Estimated by a model fitted to DFT

Task: estimate the ML-HSE result for the K-W pair (K_{Hf}–W_{Hf}) in HfO2 (Pca21) (remark: shallow levels aren't counted).
Answer: (2−/−) thermodynamic transition level above the valence band edge 3.67 eV